Estimates, from a fitted model

For each compound: ML-estimated static relative permittivity; ML-estimated Youngs modulus [GPa]
MgS2F10 4.13, 18.5
Ba2YbNbCe0.0162Pr0.0018O6.036 34.5, 185
TbTiPO6 15.8, 168
Ta2Zn2O7 22.5, 173
CaZr4Cu3O12 45.4, 234
S0.9Te0.1 8.0, 18.9
Fe2Zn3Ti6O18 26.3, 197
MgHfNb2O8 21.9, 189
Ba2Sr2Ni3Ge2O11 13.0, 133
GaAl0.2In0.8Sb2 (No. 122) 15.9, 68
Ba2DyNbCe0.009Pr0.009O6.04 41.0, 202
Ca0.25Ba0.75MnO3 28.1, 151
Cu0.92OZn0.08 10.4, 91
Sr2BaSi2O7 (No. 113) 10.1, 111
Ba3Gd4O9 25.1, 128
CaCZrO5 18.4, 125
YbMnNbO6 25.0, 191
Ca0.7Eu0.3MnO3 29.5, 240
Ge3Bi3.98La0.02O12 15.8, 99
P4/nmm CeAgAsCl 16.7, 72
SrSnV0.1P1.9O8 8.2, 105
SrGaTe2 12.5, 43.3
Ir3W2Se4Cl8O2 7.8, 35.0
LuYO3 16.9, 201
fluorine 2.82, 8.9
Na1.64Ag0.36MoO4 7.4, 53
Ba2FeGe2O7 9.5, 84
Ta6AlTlPt3Se23 21.3, 54
BiSnSbO6 23.7, 161
Mg0.9Ca0.1V2O6 10.7, 93
SrAlGaO4 9.3, 112
Y2Ti2GeO9 25.3, 202